In place of calculations or measurements, all entries below give a machine-learned model's estimate of what the named method would yield. Some random noise has been added.

For substitutional N on the O site directly beside W at an interstitial site in Sc2O3, the pair binding energy (neutral charge states, negative if unbound) expected from ML-predicted HSE06 is 4.47 eV.
For one Mn atom in an interstitial position immediately neighbouring interstitial B in WSe2 (P63/mmc), ML-predicted HSE06 gives the binding energy (cost of moving the two defects far apart, all species neutral) as about 1.5 eV.
The ML-predicted HSE06 number for the defect binding energy (pair and separate parts all uncharged, positive means bound) of Ti on the Ga sublattice in the first coordination shell of an interstitial Pd atom in zinc-blende GaSb is 0.6 eV.
If you need the pairwise binding energy for a complex of the Re-on-W substitution and an adsorbed B atom at nearest-neighbour separation in monolayer WSe2 (remark: all defects neutral), ML-predicted HSE06 gives 1.94 eV.
Method: ML-predicted HSE06; property: pair binding energy (neutral charge states, negative if unbound); structure: a single Cr interstitial adjacent to Bi occupying one N site in AlN (P63mc); value: 1.4 eV.
Within the ML-predicted HSE06 approximation, the association energy (energy released on pairing, with all species neutral) for the nearest-neighbour configuration of a vacant O site and interstitial Ta in rutile SnO2 takes the value 1.14 eV.
For Mn on the Sn sublattice and substitutional F on the O site in adjacent positions in the rutile SnO2 lattice (remark: all defects neutral), the ML-predicted HSE06 binding energy is 2.7 eV.
If ML-predicted HSE06 is used for the O_i defect in the first coordination shell of O at an interstitial site in wurtzite GaN (remark: all defects neutral), the resulting defect-defect binding energy is 1.2 eV.
This section concerns an interstitial Mn atom paired with the Sn-on-Al substitution at nearest-neighbour distance in AlN (remark: all defects neutral), whose pair binding energy in ML-predicted HSE06 is about 0.2 eV.
The value we adopt for the ML-predicted HSE06 binding energy (cost of moving the two defects far apart, all species neutral) of an extra N atom between lattice sites next to the Sc_i defect in hexagonal La2O3 is 4.2 eV.
For the Ba_Zn substitutional defect paired with the Zn monovacancy at nearest-neighbour distance in zinc-blende ZnSe (remark: all defects neutral), ML-predicted HSE06 gives the pairwise binding energy as about 0.90 eV.
Density functional theory with ML-predicted HSE06 puts the binding energy (energy released when two neutral defects form a neutral pair) for a defect pair in rutile SnO2 with one H atom in an interstitial position next to a single Ni atom replacing Sn at 2.85 eV.
The ML-predicted HSE06 prediction for the neutral binding energy (referenced to the two isolated neutral defects, positive if pairing is favoured) of a complex of the Hf_i defect and an extra F atom between lattice sites at nearest-neighbour separation in ZnSe is about 3.3 eV.
ML-predicted HSE06 | the defect formed when a vacancy left by a missing Te atom captures N at an interstitial site in zinc-blende ZnTe | pair binding strength (energy by which the neutral pair lies below its separate neutral constituents) | 4.7 eV
Within ML-predicted HSE06, the binding energy (drop in energy from two distant neutral defects to one neutral pair) for the first-neighbour pair formed by substitutional La on the In site and one Ta atom in place of a host In atom in InP (F-43m) comes to 0.50 eV.
This section concerns zinc-blende BAs with Si on the B sublattice sitting right next to one Sc atom in an interstitial position, whose pair dissociation energy (energy needed to split the neutral pair into isolated neutral defects) in ML-predicted HSE06 is 0.31 eV.
As for a single Si atom replacing Ga directly beside the Cu_i defect in β-Ga2O3, the pair stabilization energy (energy saved by combining two neutral defects into a neutral complex) with ML-predicted HSE06 comes out at -0.3 eV.
The binding energy (cost of moving the two defects far apart, all species neutral) that ML-predicted HSE06 assigns to one As atom in place of a host Al atom and the V_Al defect on neighbouring sites in θ-Al2O3 is 6.83 eV.
